Machine-learning estimates, not calculations

Task: estimate the ML-r2SCAN result for the +2 state of S_i in Y2O3 (space group Ia-3) (bixbyite).
Answer: migration barrier 1.77 eV

Task: estimate the ML-predicted r2SCAN result for P_i in charge state +3 in SiGe, ordered as zinc blende (the real alloy is random).
Answer: hopping barrier for long-range diffusion 1.05 eV

Task: estimate the ML-predicted r2SCAN result for the interstitial W atom with charge +4 in bixbyite In2O3.
Answer: long-range migration barrier 1.78 eV

Task: estimate the ML-predicted HSE06 result for migration of interstitial Ni in MgO (space group Fm-3m) (rock-salt, charge +1).
Answer: migration barrier 0.24 eV

Q: What does ML-estimated HSE06 give for Ga_C bound to a nearest-neighbour C vacancy [-1] in diamond?
A: The migration barrier is 9.02 eV.

Task: estimate the ML-estimated r2SCAN result for the W interstitial, q = +4 in θ-Al2O3.
Answer: migration barrier 1.74 eV

Task: estimate the ML-predicted r2SCAN result for Au_int(+2) in orthorhombic YF3.
Answer: long-range migration barrier 1.71 eV

Task: estimate the estimated r2SCAN result for Y migration by the vacancy mechanism in Ta (space group Im-3m) (bcc, on Ta's site, paired with a vacancy of Ta).
Answer: migration barrier 1.08 eV